Estimates, from a fitted model

Columns: ML-estimated E_g [electron volts]; ML-estimated mean atomic volume [Å³]; ML-estimated bulk modulus [GPa]; ML-estimated enthalpy of formation from the elements [eV atom⁻¹]; ML-estimated dielectric constant
Sr₀.₉₉Ba₀.₀₁TiO₃ (P4mm, #99): 3.26 11.9 161 -3.47 522
Pb₀.₆₂Sr₀.₃₈Se: 1.34 30 45.2 -1.18 48.5
Be₀.₂₄Hg₂.₇₆S₂Cl₂: 2.63 25 27.6 -0.59 15.5
BeRb2Se4Si: 3.17 29 20.7 -1.13 7.2
NiGaCr₄S₈: 0.90 17.2 93 -0.87 12.4
Na0.75K0.25Al3P2S10: 3.38 23 23.8 -0.96 7.4
GaCuSe₀.₃S₁.₇: 2.25 19.1 88 -0.71 9.5
ordered Sn₀.₅Si₀.₅O₂: 4.93 11.6 133 -2.50 8.8
Sr₃GaSe₄Br: 2.92 28 38.1 -1.89 11.4
Na2Sn(AsS3)2 (P-3): 1.87 23 24.1 -0.62 16.6
Pr3RuBr3: 0.61 30 35.1 -1.48 13.3
NaCo₀.₇Pb₀.₃PO₄: 3.48 11.9 76 -2.23 9.6
MgCd₂Zn₀.₉Bi₀.₁Te₄ (I4̄, #82): 1.94 32 40.1 -0.62 9.9
SrErAgS₃: 2.70 23 61 -1.84 13.6
Zn(InF₄)₂: 6.51 12.9 64 -2.68 7.5
Br₃OAs: 2.80 28 9.9 -0.61 5.6
DySc₄AsSe₆S₄: 1.15 23 55 -1.60 17.4
Sb0.58In0.94Ga0.4S3.08: 2.07 24 29.6 -0.61 23.6
LaGdGeS4: 2.04 23 68 -1.80 23.0
Ba₃FeBO₅Cl₂: 2.65 18.3 57 -2.77 10.4
ScIn₂.₇Bi₀.₃O₆: 3.65 12.6 172 -2.34 21.1
Sb₀.₈Bi₁.₂O₃: 2.86 16.6 42.3 -1.34 25.1
Zn₃Fe₂Se₅: 1.82 22 55 -0.65 11.1
InAgSeS: 1.60 26 47.2 -0.49 9.8
YBe3P3: 0.62 15.2 92 -0.82 18.8
AgIn₂Sb₀.₈₅Sc₀.₁₅Te₂ (I4̄m2, #119): 0.66 33 39.2 -0.30 14.3
Tm₂Se₁.₂S₀.₈O₇: 5.12 13.4 92 -2.54 9.4
V₀.₀₁Ru₀.₉₉O₂: 0.59 10.4 275 -1.08 15.8
Ga₀.₈Sb₁.₂S₀.₁₅: 0.64 27 51 -0.24 20.0
Mg2In2Se4.96S0.04: 2.12 26 39.0 -1.00 11.1
La₃CoPtO₇: 1.60 13.2 150 -2.74 20.6
LiGeBr3: 3.35 28 14.5 -1.08 12.7